{"formula": "TaVO5", "sg": "P21/c", "case": "H_O", "xc": "ML-r2SCAN with HSE06 band edges", "remark": "further charges may be stable", "(+/0) defect level above the top of the valence band [eV]": 3.16}
{"formula": "amorphous Ta51Si35La14 oxynitride with 33% N", "xc": "ML-HSE06", "remark": "a learned potential made the glass", "estimated electronic gap counting tail states [eV]": 3.50}
{"formula": "CuPd (110)/NaTaO3 (001) interface", "xc": "ML-r2SCAN+rVV10 with HSE06 band edges", "electron barrier height [eV]": 0.56}
{"formula": "KNdO2", "sg": "R-3m", "xc": "ML-r2SCAN+rVV10", "remark": "without LO-TO splitting", "highest-frequency Γ mode without LO–TO splitting [1/cm]": 451}
{"formula": "Y2BiN2", "sg": "I4/mmm", "case": "N vacancy hopping, path: the easiest", "xc": "ML-r2SCAN on a learned potential's paths", "diffusion energy barrier [eV]": 1.18}
{"formula": "IrSbTe", "sg": "P213", "xc": "ML-r2SCAN", "remark": "without LO-TO splitting", "highest-frequency Γ mode without LO–TO splitting [1/cm]": 214}
{"formula": "Si (100)/Au3Zn interface", "xc": "ML-r2SCAN", "interfacial energy [J m⁻²]": 0.56}
{"formula": "Hf2OSb2", "sg": "R-3m", "xc": "ML-r2SCAN+rVV10", "ħω_p [eV]": 4.04}
{"formula": "In0.4375Ga0.5625As–In0.5625Al0.4375As heterointerface, pseudomorphic on In0.9375Ga0.0625P(001)", "xc": "ML-HSE06 + SOC", "remark": "this method failed a lab check", "valence band lineup (In0.4375Ga0.5625As measured from In0.5625Al0.4375As) [eV]": 0.22}
{"formula": "NaTlW2O8", "sg": "P2/c", "case": "(100) surface", "xc": "an ML model of the study of adsorption in HSE06+D4 (starting from r2SCAN's structures)", "H adsorption energy (HSE06+D4) [eV]": -0.40}
{"formula": "IrPd2Al8(20-1) surface", "sg": "C2/m", "xc": "ML-RPBE", "adsorption energy of atomic sulfur at the GGA-RPBE level [eV]": -1.60}
{"formula": "SrAu2Sb2(100) surface", "sg": "P4/nmm", "xc": "ML-r2SCAN", "meta-GGA (r2SCAN) adsorption energy for *H [eV]": 0.00}